Estimated by a model fitted to DFT

According to ML-predicted DFT-HSE06, P on C's site next to a vacancy of C in 4H-SiC (space group P63mc) has an association energy (positive if bound) for (P_C–V_C)′ formed from P_C^{•} + V_C′′ of 1.9 eV.

According to surrogate DFT-HSE06, the tellurium-hafnium pair (Te_O–Hf_i) in monoclinic HfO2 (remark: shallow levels aren't counted) has a (2+/1+) level relative to the valence band maximum of 4.53 eV.

According to ML-DFT-HSE06, the tin-aluminum pair (Sn_Al–Al_i) in corundum (Al2O3) (remark: shallow levels aren't counted) has a (2+/0) level relative to the valence band maximum of 6.52 eV.